Estimates from a network trained on simulations for possibly hypothetical materials (not simulated directly).

Compound & Space group & Case & Method & Remark & Result \\
\hline
cubic AgCl (100) on orthorhombic CaAg (001) & - & - & ML-r2SCAN+rVV10 & this method failed a lab check & work of separation 1.68 J/m² \\
tetragonal Hf4NiPt & I422, no. 97 & - & ML-DFT (r2SCAN) & - & plasma frequency 2.53 eV \\
HfPd3 on top of GaN (10-10) & - & - & ML-r2SCAN with HSE06 band edges & this method failed a lab check & electron barrier 0.94 eV \\
fredrikssonite (BMg2MnO5) & - & - & ML-hybrid DFT (HSE06) & - & electronic permittivity 3.46 \\
monoclinic Be2GeO7Y2 & P21, no. 4 & - & ML-PBEsol+U & without LO-TO splitting & highest zone-center phonon 944 cm-1 \\
amorphous Si10As9Sb9Te44S28 & - & - & ML-r2SCAN+D3 & a learned potential made the glass & formation energy -0.14 eV/atom \\
Pt4Zn3Co & I4/mmm & (114) surface & ML-RPBE & - & adsorption energy of H by RPBE -0.35 eV \\
junction between Zn0.625Mg0.375S0.9375Te0.0625 and In0.25Al0.4375Ga0.3125Sb (substrate: GaAs(110)) & - & - & ML-HSE06 with spin–orbit coupling & this method failed a lab check & hole barrier from the first layer into the second -2.48 eV \\
tetragonal FePd9Ti2 & P4/mmm, no. 123 & V(Pd)[0], Pd-rich & ML-DFT (r2SCAN) & - & formation energy 1.66 eV \\
tetragonal C6Hf4Sc4Sn & I4/mmm, no. 139 & - & ML-DFT (r2SCAN) & - & resistivity at 300 K 25.8 μΩ cm \\
trigonal C6CaFe2MnY2 & P-3m1, no. 164 & - & ML-r2SCAN, quasi-harmonic to first order & - & mean linear thermal expansion at 300 K by r2SCAN 7.7 10⁻⁶/K \\
monoclinic F10FeGaZn2 & C2/c, no. 15 & - & ML-DFT (r2SCAN) & without LO-TO splitting & highest zone-center phonon 623 cm-1 \\